Machine-learning estimates, not calculations

Crystal, Functional, Remark, Work of separation [J/m2]
Pnma CoB(001) on Pm-3n W(111), ML-r2SCAN+rVV10, -, 5.6
Im-3m Mo (100)/P-4m2 AlInP2 (100) [zincblende (110)], ML-r2SCAN+rVV10, this method failed a lab check: work of separation, 3.6
Pm-3m KZnF3 (100)/P-3m1 La2O2Se (01-11), ML-r2SCAN+rVV10, -, 1.2
P4/mmm CuAu (001)/R-3c NdAlO3 (11-20), ML-r2SCAN+rVV10, this method failed a lab check: work of separation, 1.3